Estimated by a model fitted to DFT

polar orthorhombic HfO2, Al replacing a Hf atom next to a Hf vacancy
functional: ML-predicted HSE06
remark: shallow levels aren't counted
position of the -1/-2 level above the VBM: 1.95 eV

4H-SiC (P63mc), nearest-neighbour pair of an interstitial Fe atom and interstitial N
functional: estimated HSE06
remark: shallow levels aren't counted
thermodynamic +2/+1 level above the valence band: 0.28 eV

α-Al2O3, complex of Cu at an interstitial site and Mn at a site normally held by Al at nearest-neighbour separation
functional: ML-predicted HSE06
remark: shallow levels aren't counted
(+3/+2) level measured from the valence band maximum: 1.21 eV